Task: estimate the ML-r2SCAN+rVV10 result for RbCl [Pm-3m] (remark: without LO-TO splitting).
Answer: ω<sub>max</sub>(Γ) 118 cm⁻¹

Q: What does ML-r2SCANh give for Bi1 Lu1 O6 Ra2 [Fm-3m] (remark: without LO-TO splitting)?
A: The ω<sub>max</sub>(Γ) is 689 cm⁻¹.

Task: estimate the ML-PBEsol+U result for Mo1 Ni2 O13 Ta4 [P-1] (remark: without LO-TO splitting).
Answer: ω<sub>max</sub>(Γ) 825 cm⁻¹

Task: estimate the ML-r2SCAN+rVV10 result for Br8 Ca1 Pb2 Sn1 [P2/m] (remark: without LO-TO splitting).
Answer: ω<sub>max</sub>(Γ) 182 cm⁻¹

Task: estimate the ML-r2SCAN0 result for Ba1 F1 O3 P1 [Pmmm] (remark: without LO-TO splitting).
Answer: ω<sub>max</sub>(Γ) 1243 cm⁻¹

Task: estimate the ML-r2SCAN result for Mg1 O4 Rh2 [Pnma] (remark: without LO-TO splitting).
Answer: ω<sub>max</sub>(Γ) 680 cm⁻¹

Task: estimate the ML-r2SCAN+rVV10 result for SrBr<sub>2</sub>·2H<sub>2</sub>O [C2/c] (remark: without LO-TO splitting).
Answer: ω<sub>max</sub>(Γ) 3732 cm⁻¹

Task: estimate the ML-HSE06 result for Eu1 Sb1 Se6 Sn1 [P312] (remark: without LO-TO splitting).
Answer: ω<sub>max</sub>(Γ) 230 cm⁻¹

Task: estimate the ML-r2SCAN result for ZrNb(PO4)3 [R3c] (remark: without LO-TO splitting).
Answer: ω<sub>max</sub>(Γ) 1279 cm⁻¹

Q: What does ML-r2SCAN+U give for Ca1 Cu2 O8 V2 [P-1] (remark: without LO-TO splitting)?
A: The ω<sub>max</sub>(Γ) is 928 cm⁻¹.

Task: estimate the ML-r2SCAN+U result for Bi1 Mn1 O6 Sb1 Sr1 [Pc] (remark: without LO-TO splitting).
Answer: ω<sub>max</sub>(Γ) 677 cm⁻¹

Task: estimate the ML-r2SCAN result for O9 W2 Y2 [P1] (remark: without LO-TO splitting).
Answer: ω<sub>max</sub>(Γ) 931 cm⁻¹